Learned estimates of DFT results for real and hypothetical materials.

ML-r2SCAN gives Ta$_3$Cr$_3$Ga$_2$RhC$_4$ [C2] a G of 115 GPa.